Neural-network predictions for possibly hypothetical materials (not first-principles results).

We ran ML-r2SCAN+rVV10 and HSE06 on RbEuBr3 (C2/m, no. 12) and found that its static dielectric constant ε0 is 6.6.

We ran ML-r2SCAN meta-GGA on BeAl2V2SeO12 (P-4m2) and found that its static dielectric constant ε0 is 13.0.

We ran ML-r2SCAN meta-GGA on Y4Mo4O11 (Pbam, no. 55) and found that its static dielectric constant ε0 is 18.2.

When Ca2Pd3O8 (C2/m, no. 12) is calculated with ML-r2SCAN meta-GGA, the static dielectric constant ε0 is 10.9.